{"formula": "BaZrO₃ (100) (Pm3̄m)/CsBr (110) (Pm3̄m) junction, fit 2", "xc": "ML-r2SCAN+rVV10 with HSE06 band edges", "valence offset (film less substrate) [eV]": 0.07}
{"formula": "ZnS (110) (F4̄3m)/MgSb₂O₆ (001) (P4₂/mnm) junction", "xc": "ML-r2SCAN+rVV10 with HSE06 band edges", "valence offset (film less substrate) [eV]": 1.28}
{"formula": "CdZnTe₂ (100) (P4̄m2) [zincblende (110)]/Cu₃AsS₄ (110) (Pmn2₁) junction", "xc": "ML-r2SCAN+rVV10 with HSE06 band edges", "valence offset (film less substrate) [eV]": 0.10}
{"formula": "PdS (001) (P4₂/m)/BaHBr (001) (P4/nmm) junction", "xc": "ML-r2SCAN+rVV10 with HSE06 band edges", "valence offset (film less substrate) [eV]": 0.75}
{"formula": "AgBr (100) (Fm3̄m)/NiCl₂ (0001) (R3̄m) junction", "xc": "ML-r2SCAN+rVV10 with HSE06 band edges", "valence offset (film less substrate) [eV]": 2.36}
{"formula": "MoS₂ (0001) (P6₃/mmc)/Sr₂ZnN₂ (001) (I4/mmm) junction", "xc": "ML-r2SCAN+rVV10 with HSE06 band edges", "valence offset (film less substrate) [eV]": -0.70}
{"formula": "ZnTe (110) (F4̄3m)/LaAlO₃ (011̄2) (R3̄c) junction", "xc": "ML-r2SCAN+rVV10 with HSE06 band edges", "valence offset (film less substrate) [eV]": 2.05}
{"formula": "CaSnO₃ (010) (Pnma)/PbTe (110) (Fm3̄m) junction, fit 2", "xc": "ML-r2SCAN+rVV10 with HSE06 band edges", "valence offset (film less substrate) [eV]": -2.95}
{"formula": "ScVO₄ (100) (I4₁/amd)/MoTe₂ (0001) (P6₃/mmc) junction, fit 2", "xc": "ML-r2SCAN+rVV10 with HSE06 band edges", "valence offset (film less substrate) [eV]": -3.47}
{"formula": "Pm-3m BaSnO3(100) on Pm-3m LaAlO3(110)", "xc": "ML-r2SCAN+rVV10 with HSE06 band edges", "valence offset (film less substrate) [eV]": -0.08}
{"formula": "Na₂O (111) (Fm3̄m)/CaS (100) (Fm3̄m) junction, fit 2", "xc": "ML-r2SCAN+rVV10 with HSE06 band edges", "valence offset (film less substrate) [eV]": -0.21}
{"formula": "R-3m RbPrSe2(0001) on I-42m Cu2ZnSiTe4(001)", "xc": "ML-r2SCAN+rVV10 with HSE06 band edges", "remark": "4f levels left out", "valence offset (film less substrate) [eV]": 0.54}
{"formula": "Pd₃P₂S₈ (0001) (P3̄m1)/LaBr₃ (101̄1) (P6₃/m) junction", "xc": "ML-r2SCAN+rVV10 with HSE06 band edges", "valence offset (film less substrate) [eV]": 0.34}
{"formula": "NbFeSb (110) (F4̄3m)/ScNiSb (110) (F4̄3m) junction", "xc": "ML-r2SCAN+rVV10 with HSE06 band edges", "valence offset (film less substrate) [eV]": -0.53}
{"formula": "NaErS₂ (101̄4) (R3̄m)/BP (111)B (F4̄3m) junction", "xc": "ML-r2SCAN+rVV10 with HSE06 band edges", "remark": "4f levels left out", "valence offset (film less substrate) [eV]": -1.73}
{"formula": "Pnma LaInO3(100) on P42/nmc HfO2(100)", "xc": "ML-r2SCAN+rVV10 with HSE06 band edges", "valence offset (film less substrate) [eV]": 0.08}
{"formula": "Cs₂PtC₂ (101̄0) (P3̄m1)/TlI (010) (Cmcm) junction", "xc": "ML-r2SCAN+rVV10 with HSE06 band edges", "valence offset (film less substrate) [eV]": 2.24}
{"formula": "Pb₂ZrTiO₆ (100) (I4mm) [perovskite (110)]/Cu₂O (110) (Pn3̄m) junction", "xc": "ML-r2SCAN+rVV10 with HSE06 band edges", "valence offset (film less substrate) [eV]": -1.47}
{"formula": "CuInS₂ (101) (I4̄2d)/Ca₂Ta₂O₇ (100) (Fd3̄m) junction", "xc": "ML-r2SCAN+rVV10 with HSE06 band edges", "valence offset (film less substrate) [eV]": 0.89}
{"formula": "LaVO₄ (001) (P2₁/c)/PbZrO₃ (001) (Pbam) junction", "xc": "ML-r2SCAN+rVV10 with HSE06 band edges", "valence offset (film less substrate) [eV]": -1.64}
{"formula": "CdAs₂O₆ (101̄1) (P3̄1m)/CuGaSe₂ (110) (I4̄2d) junction", "xc": "ML-r2SCAN+rVV10 with HSE06 band edges", "valence offset (film less substrate) [eV]": -3.18}
{"formula": "As₂Te₃ (100) (C2/m)/AlF₃ (0001) (R3̄c) junction", "xc": "ML-r2SCAN+rVV10 with HSE06 band edges", "valence offset (film less substrate) [eV]": 7.04}
{"formula": "Mg₂Si (110) (Fm3̄m)/YCuO₂ (101̄0) (P6₃/mmc) junction", "xc": "ML-r2SCAN+rVV10 with HSE06 band edges", "valence offset (film less substrate) [eV]": 2.34}
{"formula": "Rb₂PtC₂ (101̄0) (P3̄m1)/InP (100) (F4̄3m) junction, fit 2", "xc": "ML-r2SCAN+rVV10 with HSE06 band edges", "valence offset (film less substrate) [eV]": 0.88}
{"formula": "RbN₃ (112) (I4/mcm)/Al₂O₃ (100) (C2/m) junction", "xc": "ML-r2SCAN+rVV10 with HSE06 band edges", "valence offset (film less substrate) [eV]": 0.82}
{"formula": "LiCl (100) (Fm3̄m)/SrMg₂N₂ (0001) (P3̄m1) junction", "xc": "ML-r2SCAN+rVV10 with HSE06 band edges", "valence offset (film less substrate) [eV]": -3.62}
{"formula": "ZnGa₂O₄ (111) (Fd3̄m)/GaAs (111)B (F4̄3m) junction", "xc": "ML-r2SCAN+rVV10 with HSE06 band edges", "valence offset (film less substrate) [eV]": -3.02}
{"formula": "PbS (100) (Fm3̄m)/Ca₂AsI (101̄4) (R3̄m) junction", "xc": "ML-r2SCAN+rVV10 with HSE06 band edges", "valence offset (film less substrate) [eV]": 0.16}
{"formula": "Mg₂Si (110) (Fm3̄m)/SrSi₆N₈ (010) (Imm2) junction", "xc": "ML-r2SCAN+rVV10 with HSE06 band edges", "valence offset (film less substrate) [eV]": 2.02}
{"formula": "Sb₂AsS₂ (201̄) (C2/m)/SiO₂ (101̄0) (P3₂21) junction", "xc": "ML-r2SCAN+rVV10 with HSE06 band edges", "valence offset (film less substrate) [eV]": 4.29}
{"formula": "Fm-3m HfO2(111) on P63/mmc MoSe2(0001), fit 2", "xc": "ML-r2SCAN+rVV10 with HSE06 band edges", "valence offset (film less substrate) [eV]": -2.39}
{"formula": "BaO (100) (Fm3̄m)/KCl (100) (Fm3̄m) junction, fit 2", "xc": "ML-r2SCAN+rVV10 with HSE06 band edges", "valence offset (film less substrate) [eV]": 2.74}